Provenance: each value below was estimated by a machine-learned model emulating the named method, and none was calculated or measured. Some random noise has been added.

Turning to interstitial Ti in the interfacial region of YSi/Ge(001) (remark: an idealized interface), the estimated r2SCAN meta-GGA dopant segregation energy amounts to -1.97 eV.
The estimated r2SCAN meta-GGA value of the bulk-to-interface segregation energy for one Co atom in an interstitial position at the alpha-FeSi2/Si(001) interface (remark: an idealized interface) is about -2.5 eV.
Using estimated r2SCAN meta-GGA, we find that the segregation energy (negative when the best interface site is more stable than a site inside the semiconductor) for the Hf interstitial at the plane of contact between GdSi2 and Ge(001) (remark: an idealized interface) is -2.6 eV.
The segregation energy (negative when the best interface site is more stable than a site inside the semiconductor) obtained with estimated r2SCAN meta-GGA for Si occupying one Ge site at the interface of Ge(001) with an overlayer of a-TiZrO4 (remark: an idealized interface; a learned potential made the glass) is -1.9 eV.
The bulk-to-interface segregation energy that estimated r2SCAN meta-GGA assigns to interstitial Ru at the interface of SiGe(001) with an overlayer of a-Y2O3 (remark: an idealized interface; a learned potential made the glass) is about -0.91 eV.
With exchange and correlation described by estimated r2SCAN meta-GGA, the segregation energy for a single C atom replacing Si at the Au (fcc)/SiGe(110) interface (remark: an idealized interface) is about -0.2 eV.
The estimated r2SCAN meta-GGA value of the dopant segregation energy (positive if the dopant prefers the semiconductor interior to every interface site) for the Cl interstitial at the Bi/Si(001) interface (remark: an idealized interface) is -4.66 eV.
At the estimated r2SCAN meta-GGA level, the segregation energy per dopant atom for Se substituting for Si at the boundary between Si(110) and a film of YIn3 (remark: an idealized interface) is -3.18 eV.
Q: What is the estimated r2SCAN meta-GGA segregation energy (energy change on moving the dopant from inside the semiconductor to its most stable interface site) for a single S atom replacing Ge at the junction of TaSi2 and Ge(111) (remark: an idealized interface)? A: about -2.14 eV.
For one N atom in an interstitial position at the junction of VIr3 and Si(111) (remark: an idealized interface), the interface segregation energy expected from estimated r2SCAN meta-GGA is -1.6 eV.
We consider one Pt atom in an interstitial position placed at the Nb5Si3-on-Ge(111) interface (remark: an idealized interface), for which the estimated r2SCAN meta-GGA dopant segregation energy (best interface site relative to the semiconductor interior, negative if the interface is preferred) is -2.2 eV.
Next is a single S interstitial at the Si(001) face beneath a layer of Ir (remark: an idealized interface), where estimated r2SCAN meta-GGA puts the dopant segregation energy at about -2.4 eV.
Density functional theory with estimated r2SCAN meta-GGA puts the segregation energy (best interface site versus semiconductor bulk, negative values favour pile-up) for the Ni3Ge (Cu3Au type)/Si(111) heterointerface hosting the Be_Si substitutional defect (remark: an idealized interface) at -1.8 eV.
At the estimated r2SCAN meta-GGA level, the segregation energy (dopant energy at the best interface site minus that inside the semiconductor) for one Se atom in place of a host Si atom at the interface that SiGe(001) forms with Y (remark: an idealized interface) is -3.2 eV.
